B5Na3NiO10 in P-1
functional: ML-HSE06
predicted E_g: 5.33 eV